Output of a DFT surrogate for real and hypothetical materials (not calculations):

ML-DFT (r2SCAN) run on Al8Ge4Se15O5 (space group P-1), neutral V(O), under oxygen-rich conditions finished: formation energy = 4.96 eV
ML-DFT (r2SCAN) run on Nb2Rh2GaBi (space group I-42d), neutral V(Ga), under gallium-rich conditions finished: formation energy = 4.26 eV
ML-r2SCAN+rVV10 run on BiZn2VO6 (space group Pnma), neutral v(O), under oxygen-rich conditions finished: formation energy = 4.06 eV
ML-DFT (r2SCAN) run on SrCa2Cu2Pt7 (space group R-3m), neutral Pt vacancy, Pt-rich finished: formation energy = 1.86 eV
ML-DFT (r2SCAN) run on Mg5Ir2 (space group C2/c), neutral V(Mg), under magnesium-rich conditions finished: formation energy = 1.70 eV
ML-DFT (r2SCAN) run on Ti2MnSi2 (space group P4/mbm), neutral V(Si), under silicon-rich conditions finished: formation energy = 2.58 eV
ML-DFT (r2SCAN) run on SrRh2Zn2 (space group I4/mmm), neutral V(Sr), under strontium-rich conditions finished: formation energy = 3.81 eV
ML-DFT (r2SCAN) run on Ti6NbIr5 (space group Cmmm), neutral V(Nb), under niobium-rich conditions finished: formation energy = 1.83 eV
ML-DFT (r2SCAN) run on AgMg2BO4 (space group I-42m), neutral V(O), under oxygen-rich conditions finished: formation energy = 4.59 eV
ML-DFT (r2SCAN) run on Sr4P6N12S (space group I-43m), neutral V(P), under phosphorus-rich conditions finished: formation energy = 8.55 eV
ML-DFT (r2SCAN) run on Sc8C4P (space group R-3m), neutral V(P), under phosphorus-rich conditions finished: formation energy = 3.84 eV
ML-DFT (r2SCAN) run on SrHfV4O8 (space group F-43m), neutral v(O), under oxygen-rich conditions finished: formation energy = 5.90 eV
ML-DFT (r2SCAN) run on Bi3O3Cu (space group R-3), neutral V(Bi), under bismuth-rich conditions finished: formation energy = 0.51 eV
ML-r2SCAN+rVV10 run on C20H30Li2N2O12 (space group P-1), neutral V(N), under nitrogen-rich conditions finished: formation energy = 2.29 eV
ML-DFT (r2SCAN) run on Cu2NbAl (space group Fm-3m), neutral Cu vacancy, Cu-rich finished: formation energy = 0.59 eV
ML-DFT (r2SCAN) run on Ta2Co2GaSb (space group I-42d), neutral Co vacancy, Co-rich finished: formation energy = 3.15 eV